Estimated by a model fitted to DFT

| Crystal | Functional | Remark | Work of separation [J/m²] |
|---|---|---|---|
| orthorhombic silicon diselenide (010) deposited on orthorhombic Sr3As4(110) | ML-estimated r²SCAN+rVV10 | - | 0.4 |
| cobalt aluminide (110)/osmium diboride (210) (ruthenium diboride structure) | ML-estimated r²SCAN+rVV10 | this method has passed no lab check, and failed one on pairs that react | 3.6 |
| cubic SiC2N4(100) deposited on rhombohedral silver indium oxide (01-12) | ML-estimated r²SCAN+rVV10 | - | 0.9 |
| orthorhombic yttrium borate (100) deposited on trigonal calcium magnesium nitride (10-11) | ML-estimated r²SCAN+rVV10 | - | 1.3 |
| Pmmn TaNi3(100) on P3221 SiO2(01-11) | ML-estimated r²SCAN+rVV10 | this method failed a lab check: work of separation | 2.3 |
| Fm-3m LaMg3(111) on P63/mmc Ti3AlC2(0001) | ML-estimated r²SCAN+rVV10 | - | 2.6 |
| monoclinic niobium diarsenide (001) deposited on hexagonal titanium(10-10) | ML-estimated r²SCAN+rVV10 | - | 4.5 |
| Pm-3m K3OI(110) on R-3 ZnSnF6(01-12) | ML-estimated r²SCAN+rVV10 | - | 0.5 |
| tetragonal TiGa3(101) deposited on hexagonal scandium oxysulfide (0001) | ML-estimated r²SCAN+rVV10 | this method failed a lab check: work of separation | 0.7 |
| hexagonal zirconium(10-10) deposited on cubic ZrMo2(111) | ML-estimated r²SCAN+rVV10 | - | 5.4 |
| hexagonal thulium(0001) deposited on NaCl-type indium monotelluride (100) | ML-estimated r²SCAN+rVV10 | - | 2.3 |
| cubic BaNbO3(100) deposited on orthorhombic Y3Ge5(011) | ML-estimated r²SCAN+rVV10 | - | 2 |